Estimated by a model fitted to DFT

film of TiAl (101) on B-terminated NbB2 (0001)
functional: ML-estimated r2SCAN+rVV10
remark: this method has passed no lab check, and failed one on pairs that react
work of interfacial separation per unit area: 4.5 J/m²